Estimated by a model fitted to DFT

* alpha-aluminum oxide, Cu interstitial complexed with a Na interstitial: ML-predicted HSE06 (remark: shallow levels aren't counted) transition level above valence band (+2/0) 6.52 eV
* monoclinic HfO2 (P21/c), C on O's site next to W on Hf's site: surrogate HSE06 (remark: shallow levels aren't counted) transition level above valence band (-1/-2) 4.77 eV